Every entry in this file is a machine-learned estimate of what the listed functional would return, not a calculated or measured result. Some random noise has been added.

In surrogate r2SCAN, the separation energy per unit area (after relaxation, impurity kept on the side that minimizes the energy) associated with the Cu(111)/FeSi-structured RhSi(001) interface after the addition of 4.6 atoms/nm² of chlorine (remark: not checked against measurements) is 0.2 J m⁻².
Result for the Cr(110)/rock salt-structured VC(001) junction incorporating 10.4 atoms/nm² of phosphorus (remark: not checked against measurements), surrogate r2SCAN level, work of separation: 0.9 J m⁻².
[surrogate HSE06] The binding energy of the complex for neutral pair from neutral constituents (energy cost of separating the pair) for the Nbᵢ–Va_O center in rhombohedral LAO is about 2.9 eV.
The table lists the surrogate r2SCAN+rVV10 relaxed adhesion energy (work per area to split the interface, minimized over which surface keeps the impurity) for Ag(001) on cubic perovskite-structured SrMoO3(110) with hydrogen at 0.88 monolayer coverage trapped beneath the film (remark: this method has passed no lab check, and failed one on pairs that react) as 0.8 J m⁻².
The defect-pair binding energy obtained with surrogate HSE06 for one hydrogen atom in place of a host S atom directly beside an extra zinc atom on the monolayer in single-layer WS2 (remark: all defects neutral) is about 2.0 eV.
Surrogate r2SCAN segregation energy (minimum dopant energy over interface sites minus its energy within the semiconductor) for interstitial chlorine at an interface site in the W/Si(001) stack (remark: an idealized interface): about -3.97 eV.
The surrogate r2SCAN result for the relaxed interfacial work of separation of the AgMg(110)/rhombohedral MoB2-structured MoB2(10-14) boundary decorated with zirconium at an areal density of 2.1 nm^-2 (remark: not checked against measurements) is about 2.0 J m⁻².
For the relaxed work of separation (cost per unit area of detaching the film, with the impurity on the more favourable face) of a film of NiAl(110) on B-terminated aluminium diboride-structured ZrB2(0001) with 6.9e14 sulfur atoms per square centimetre at the interface (remark: this method has passed no lab check, and failed one on pairs that react), surrogate r2SCAN+rVV10 yields about 0.8 J m⁻².
For an interface between Ca (fcc) and SiGe(110) containing one zinc atom in an interstitial position (remark: an idealized interface), surrogate r2SCAN gives the dopant segregation energy as about -1.89 eV.
We consider Pt on Ga's site next to interstitial C in zinc-blende GaP (F-43m), for which the surrogate HSE06 E_b for neutral defects (positive if bound) is about 1.3 eV.
Estimated relaxed separation energy per unit area for the Ce(111)-on-α-MoB-structured MoB(110) interface carrying 4.0 atoms/nm² of aluminum (remark: not checked against measurements) (surrogate r2SCAN): 3.1 J m⁻².
Our surrogate HSE06 estimate of the binding energy E$_{b}$ (energy cost of separating the pair) for neutral pair from neutral constituents for Pt on Sc's site next to Ru on Sc's site in cubic Sc2O3 (Ia-3) is 0.0 eV.
Applied to the TiO2/Si(001) interface with carbon occupying one Si site (remark: an idealized interface; a learned potential made the glass), surrogate r2SCAN gives the segregation energy per dopant atom as about -0.8 eV.
Q: What is the surrogate HSE06 binding energy (energy cost of separating the pair) for neutral defects for the (Ca_Ge–Pt_Ge) defect complex in Ge (germanium)? A: 1.30 eV.
According to surrogate r2SCAN+rVV10, the work of separation after relaxation for the Au(111)/Co-terminated FeSi-structured CoSi(111) junction incorporating 9.0 atoms of boron per square nanometre (remark: this method has passed no lab check, and failed one on pairs that react) equals about 1.85 J m⁻².
Applied to a defect pair in single-layer WS2 with fluorine occupying one S site next to manganese occupying one W site, surrogate HSE06 gives the binding energy (neutral pair relative to its separate neutral parts, positive if bound) as 2.37 eV.
